Machine-learning estimates, not calculations

With surrogate r²SCAN+rVV10, we obtain for Fm-3m Al(100) on P6/mmm SrPd5(10-10) a work of separation of 4.09 J/m².